Estimated by a model fitted to DFT

{"formula": "β-Si3N4", "case": "interstitial Be diffusion, q = 0", "xc": "ML-r2SCAN meta-GGA", "migration barrier [eV]": 0.58}
{"formula": "MoS2", "sg": "P63/mmc", "case": "Si migration by the interstitial mechanism, bulk 2H, charge -2", "xc": "surrogate HSE06 hybrid DFT", "migration barrier [eV]": 1.08}
{"formula": "cuprite (Cu2O)", "case": "Li–Li defect pair (Li(Cu)–Li(i))", "xc": "ML-HSE06 hybrid DFT", "binding energy (positive if they attract) (Li_Cu(0) + Li_i(+1) → Li_Cu–Li_i(+1)) [eV]": 0.29}
{"formula": "argutite (GeO2)", "case": "Al–Fe defect pair (Al(Ge)–Fe(Ge))", "xc": "ML-HSE06 hybrid DFT", "binding energy (positive if they attract) (Al_Ge(-1) + Fe_Ge(+1) → Al_Ge–Fe_Ge(0)) [eV]": 0.56}
{"formula": "zincblende GaSb", "case": "Sc–W defect pair (Sc(Ga)–W(Ga))", "xc": "ML-estimated HSE06 hybrid DFT", "remark": "shallow levels aren't counted", "transition level above valence band (+1/0) [eV]": 0.52}
{"formula": "tetragonal ZrO2", "case": "diffusion of the In(Zr)-Vac(Zr) complex, q = -5", "xc": "estimated r2SCAN meta-GGA", "migration barrier [eV]": 2.68}
{"formula": "zinc-blende GaP", "sg": "F-43m", "case": "Na on Ga's site next to Se on P's site", "xc": "ML-predicted HSE06 hybrid DFT", "binding energy (positive if they attract) (Fermi level at the conduction band's bottom) [eV]": 1.15}
{"formula": "3C-SiC", "case": "diffusion of the Zn(C)-Vac(C) complex, q = +2", "xc": "ML-r2SCAN meta-GGA", "migration barrier [eV]": 4.87}
{"formula": "polar orthorhombic HfO2", "sg": "Pca21, No. 29", "case": "Al–F defect pair (Al(Hf)–F(i))", "xc": "ML-estimated HSE06 hybrid DFT", "binding energy (positive if they attract) (Fermi level at the conduction band's bottom) [eV]": 0.2}
{"formula": "InGaZnO4", "sg": "P2/m, No. 10", "case": "Li–P defect pair (Li(Zn)–P(O)), ordered mixed crystal", "xc": "ML-estimated HSE06 hybrid DFT", "binding energy (positive if they attract) (Fermi level at the valence band's top) [eV]": 2.37}
{"formula": "h-BN", "sg": "P63/mmc", "case": "C on N's site next to W on B's site", "xc": "ML-estimated HSE06 hybrid DFT", "remark": "shallow levels aren't counted", "transition level above valence band (0/-1) [eV]": 5.16}
{"formula": "α-quartz SiO2", "sg": "P3221", "case": "Hf on Si's site next to Sc on Si's site", "xc": "ML-HSE06 hybrid DFT", "binding energy (positive if they attract) (Hf_Si(0) + Sc_Si(+1) → Hf_Si–Sc_Si(+1)) [eV]": 0.67}
{"formula": "HfZrO4", "sg": "Pc, No. 7", "case": "Al–Ti defect pair (Al(Hf)–Ti(Zr)), ordered mixed crystal", "xc": "ML-predicted HSE06 hybrid DFT", "binding energy (positive if they attract) (Fermi level at the conduction band's bottom) [eV]": -0.14}
{"formula": "zinc-blende GaAs", "sg": "F-43m", "case": "Ta on Ga's site next to interstitial N", "xc": "ML-predicted HSE06 hybrid DFT", "remark": "shallow levels aren't counted", "transition level above valence band (+1/0) [eV]": 0.98}
{"formula": "zircon-type HfSiO4", "case": "C–C defect pair (C(Hf)–C(O))", "xc": "ML-estimated HSE06 hybrid DFT", "remark": "shallow levels aren't counted", "transition level above valence band (-2/-4) [eV]": 5.81}
{"formula": "2H-WSe2", "case": "Ga–H defect pair (Ga(W)–H(i))", "xc": "surrogate HSE06 hybrid DFT", "binding energy (positive if they attract) (between neutral defects) [eV]": 1.7}